# ML estimates for real and hypothetical materials

We ran ML-r2SCAN on the (01-13) face of LaLi2NaP2 in P-3m1, no. 164 and found that its ionization energy is 3.55 eV. When amorphous Si83Al17 oxynitride with 43% N is calculated with ML-r²SCAN+rVV10 (remark: a learned potential made the glass), the elastic modulus is 155 GPa.